Surrogate-model predictions for materials that may not exist (not simulated directly)

ML-r2SCAN+rVV10 with HSE06 band edges gives a film of AlAs(110) on K3As(0001), fit 2 a valence band offset E_v(AlAs) − E_v(K3As) of -1.31 eV. ML-r2SCAN+rVV10 with HSE06 band edges predicts that a film of LaFeO3(100) on AlInP2(112) [zincblende (110)] has a valence band offset E_v(LaFeO3) − E_v(AlInP2) of -2.17 eV. ML-r2SCAN+rVV10 with HSE06 band edges predicts that P-6m2 InSe(0001) on P21/c La2Si2O7(001) has a valence band offset E_v(InSe) − E_v(La2Si2O7) of 1.80 eV. ML-r2SCAN+rVV10 with HSE06 band edges predicts that a film of CoAl2O4(110) on NiSi3P4(101) has a valence band offset E_v(CoAl2O4) − E_v(NiSi3P4) of -2.29 eV.